Rough figures, taken from calculations and perturbed at random

HfO2 (Pca21), F atom occupying an O site next to a H atom at an interstitial site
functional: approximate HSE06
binding energy (positive if they attract) (between neutral defects): 3.37 eV

anatase TiO2, substitutional N on the O sublattice paired with N replacing an O atom
functional: approximate HSE06
remark: a level of N_O–N_O may be missing
binding energy (attraction positive) for N_O(-1) + N_O(-1) → N_O–N_O(-2): -0.24 eV